At the ML-r²SCAN+rVV10 level, TaIn$_{3}$Te$_{5}$ (space group Imm2) shows a bulk elastic modulus of 24.1 GPa.
According to ML-r2SCAN, ZnP$_{4}$O$_{11}$ (space group P$\bar{1}$) has a bulk elastic modulus of 39.5 GPa.
According to ML-r2SCAN, YAlF$_{6}$ (space group Fm$\bar{3}$m) has a bulk elastic modulus of 103 GPa.
According to ML-r²SCAN+rVV10, Ba$_{2}$SnN$_{5}$ (space group Cmmm) has a bulk elastic modulus of 63 GPa.
According to ML-r²SCAN+rVV10, Ca3CuSb (space group Cmcm) has a bulk elastic modulus of 36.1 GPa.
According to ML-r2SCAN, Y$_{3}$MgAg (space group Cmcm) has a bulk elastic modulus of 49.7 GPa.
According to ML-r²SCAN+U+rVV10, Ni$_{6}$Mo$_{2}$Sb$_{2}$O$_{17}$ (space group R32) has a bulk elastic modulus of 90 GPa.
At the ML-r2SCAN level, RbIn$_{4}$P$_{4}$ (space group Pm$\bar{3}$m) shows a bulk elastic modulus of 49.2 GPa.